Machine-learning estimates for known or invented materials

When oxygen vacancy (V$_\text{O}$) diffusion in perovskite O$_{3}$PuSr (path: the easiest) is calculated with ML-r2SCAN on a learned potential's paths, the migration barrier is 0.59 eV.
We ran ML-r2SCAN on a learned potential's paths on Mo migration by the vacancy mechanism in Mo3Te4 [R-3] (path: the easiest) and found that its migration barrier is 1.56 eV.
When tin vacancy (V$_\text{Sn}$) diffusion in GeO$_{2}$Sn [#6] (ion charge: 2, path: the easiest) is calculated with ML-HSE06 on a learned potential's paths, the migration barrier is 0.89 eV.
We ran ML-HSE06 on a learned potential's paths on calcium hopping between interstitial positions in Ca$_{3}$O$_{8}$Ta$_{2}$ [#15] (ion charge: 2, path: the easiest) and found that its migration barrier is 0.59 eV.